# Predictions of a model fitted to DFT for materials that may not exist

Q: What does ML-r2SCAN+rVV10 with HSE06 band edges give for the MgWO4(010)/AgMg(110) interface?
A: The electron injection barrier is 0.50 eV.

Q: What does ML-r2SCAN+rVV10 with HSE06 band edges give for the LiYF4(101)/Mo(110) interface?
A: The electron injection barrier is 3.72 eV.

Q: What does ML-r2SCAN+rVV10 with HSE06 band edges give for the MoO3(100)/Pd(111) interface?
A: The electron injection barrier is 0.40 eV.

Q: What does ML-r2SCAN+rVV10 with HSE06 band edges give for the Hf-terminated SrHfO3(010)/W(110) interface?
A: The electron injection barrier is 2.07 eV.

Task: estimate the ML-r2SCAN+rVV10 with HSE06 band edges result for RuAl(110) on CaZrO3(001) (orthorhombic perovskite structure).
Answer: electron injection barrier 1.88 eV

Task: estimate the ML-r2SCAN+rVV10 with HSE06 band edges result for the LiTaO3(10−10)/TiAl(101) interface.
Answer: electron injection barrier 0.77 eV

Q: What does ML-r2SCAN+rVV10 with HSE06 band edges give for Ag(001) on InTaO4(−111) (wolframite structure)?
A: The electron injection barrier is 2.05 eV.

Task: estimate the ML-r2SCAN+rVV10 with HSE06 band edges result for the LiF(110)/Rh(111) interface.
Answer: electron injection barrier 6.34 eV

Q: What does ML-r2SCAN+rVV10 with HSE06 band edges give for the MgF2(110)/Pb(001) interface?
A: The electron injection barrier is 2.34 eV.

Task: estimate the ML-r2SCAN+rVV10 with HSE06 band edges result for the corundum-structured In2O3(0001)/Zr(0001) interface.
Answer: electron injection barrier -0.65 eV

Task: estimate the ML-r2SCAN+rVV10 with HSE06 band edges result for the SrF2(110)/Co(0001) interface.
Answer: electron injection barrier 3.85 eV

Task: estimate the ML-r2SCAN+rVV10 with HSE06 band edges result for the BaSO4(100)/Cu(001) interface.
Answer: electron injection barrier 3.10 eV

Q: What does ML-r2SCAN+rVV10 with HSE06 band edges give for the MgSiN2(100)/CuAu(101) interface?
A: The electron injection barrier is 3.54 eV.

Task: estimate the ML-r2SCAN+rVV10 with HSE06 band edges result for the Nb2O5(110)/Pd(111) interface.
Answer: electron injection barrier 1.68 eV

Q: What does ML-r2SCAN+rVV10 with HSE06 band edges give for the SrMoO4(112)/Ir(001) interface?
A: The electron injection barrier is 1.53 eV.

Q: What does ML-r2SCAN+rVV10 with HSE06 band edges give for the CdF2(111)/Pb(001) interface?
A: The electron injection barrier is 0.20 eV.